Neural-network predictions for possibly hypothetical materials:

With ML-r²SCAN+rVV10 and r²SCAN, we obtain for orthorhombic ZnMoTeO6 (P2_12_12, orthorhombic) an electron effective mass including polaronic renormalisation of 4.01 m₀.

With ML-r2SCAN, we obtain for hexagonal Y10Al3In3 (P-62m, hexagonal) a predicted band gap with SOC of 0.00 eV.

Calculations on tetragonal Y5LiS8 (I-4, tetragonal) with ML-r2SCAN yield an in-plane electron effective mass m*_ab of 0.90 m₀.

Calculations on orthorhombic Sc3AsS6 (Cmc2_1, orthorhombic) with ML-r²SCAN+rVV10 and r²SCAN yield a Fröhlich coupling constant α for holes of 1.31.

Calculations on orthorhombic NbCoSe (Cmcm, orthorhombic) with ML-r2SCAN yield an elastic constant C13 of 28 GPa.

With ML-r²SCAN + spin-orbit coupling, we obtain for trigonal CsPtIO6 (P312, trigonal) an electronic band gap at the r2SCAN+SOC level of 2.34 eV.

Calculations on Y6BO3S2 (C2/m) with ML-r2SCAN yield a density of 5.19 g/cm^3.

Calculations on cubic Na2ZnCs (F-43m, cubic) with ML-r2SCAN (remark: probably metallic, and in good metals electrons carry most of the heat) yield a κ_min of 0.232 W m⁻¹ K⁻¹.

Calculations on monoclinic In5Fe4Co3Ir10 (C2/m, monoclinic) with ML-r2SCAN yield a cell volume per atom of 14.9 Å³/atom.

With ML-r²SCAN and r²SCAN+rVV10, we obtain for tetragonal K2CdSiTe4 (I-42m, tetragonal) a linear birefringence of 0.372.

With ML-r²SCAN+rVV10 shifted to the HSE06 gap, we obtain for C9H13Cl2NO2 (P21) an optical absorption edge at 10 μm⁻¹ (direct transitions only) of 5.56 eV.

Calculations on monoclinic SrZn3O4 (Cm, monoclinic) with ML-r2SCAN yield a m*_DOS,h of 4.9 m₀.

With ML-HSE06 + spin-orbit coupling, we obtain for Zn0.375Mg0.625S/ZnS on GaAs(001) a predicted band gap of Zn0.375Mg0.625S of 3.83 eV.

With ML-r2SCAN, we obtain for hexagonal Gd2NiHf3N3 (P6_3/mmc, hexagonal) a cell volume per atom of 15.3 Å³/atom.

With ML-r²SCAN+rVV10, we obtain for a (100) slab of monoclinic Hg2SrSb2 (P2_1/c, monoclinic) (from the bulk band edges) an electron affinity χ of 3.78 eV.

With ML-r²SCAN+rVV10, we obtain for monoclinic SiGe2Sb3As6 (Pm, monoclinic) an imaginary dielectric function ε_2(633 nm) of 23.1.

With ML-r²SCAN+rVV10, we obtain for AgAuInAlTe4 (I-4) a Young's modulus of 42.2 GPa.

Calculations on TbSc3TiO5F3 (P4/nmm) with ML-r²SCAN+U yield a largest phonon DOS gap of 8 1/cm.

With ML-r²SCAN+rVV10, we obtain for orthorhombic La3SbS6 (Cmc2_1, orthorhombic) a density of 4.40 g/cm^3.

Calculations on triclinic ZnSbH3Cl7F9 (P1, triclinic) with ML-r²SCAN+rVV10 shifted to the HSE06 gap yield an ideal solar cell efficiency for a 0.5 μm thick absorber with direct absorption only of 0.2 %.

Calculations on tetragonal Sr5Pt2Au (I4/mcm, tetragonal) with ML-r2SCAN yield a minimum Drude plasma frequency over polarization directions of 2.14 eV.

Calculations on orthorhombic C7H10S2 (Fdd2, orthorhombic) (at 300 K) with ML-r²SCAN+rVV10 yield a volumetric heat capacity at constant volume of 1.69 MJ/(m³ K).

With ML-r2SCAN, we obtain for cubic CrRh3 (Pm-3m, cubic) a Pugh's ratio B/G of 1.63.

Calculations on monoclinic CdSeO3 (P2_1/m, monoclinic) with ML-r2SCAN yield a predicted E_g (direct) of 3.74 eV.

With ML-r2SCAN, we obtain for Nb8Ni2RhBi4 (I-42m) a magnetization M of 0.001 μB per atom.

With ML-r²SCAN+rVV10 with HSE06 band edges, we obtain for an In-for-Zr substitution (In_Zr) in rhombohedral MnSc2ZrS6 (R3, rhombohedral) (in the growth that favours it most) (remark: further charges may be stable) an energy of formation for net charge +1 with the electron chemical potential at the VBM of 1.08 eV.

With ML-r²SCAN+U, we obtain for CdMnTeO6 (P312) an effective mass of holes in the a–b plane of 4.6 m₀.

With ML-r²SCAN+rVV10 and r²SCAN, we obtain for tetragonal Al2AsN (I-42d, tetragonal) a largest effective transverse piezoelectric coefficient of a clamped film of 0.221 C/m2.

Calculations on orthorhombic RaPdGa3 (Cmcm, orthorhombic) with ML-r2SCAN yield a root-mean-square Fermi velocity of 6.29 ×10⁵ m/s.

Calculations on a (100) slab of tetragonal Ca6Ge2SO (I-4, tetragonal) (from the bulk band edges) with ML-r2SCAN yield an electron affinity χ of 1.57 eV.

With ML-r2SCAN, we obtain for tetragonal CuHg2Cl8 (I422, tetragonal) a F_vib including zero-point energy at 100 K of 18.5 meV per atom.

Calculations on non-crystalline Si0.51K0.45Nb0.04Ox with ML-r²SCAN+rVV10 (remark: a learned potential made the glass) yield an average bond distance of 2.328 Å.